Machine-learning estimates.

Calculations on Ho12FeO20 [I222] with ML-r2SCAN+U yield a highest Γ-point LO phonon wavenumber of 648 cm⁻¹.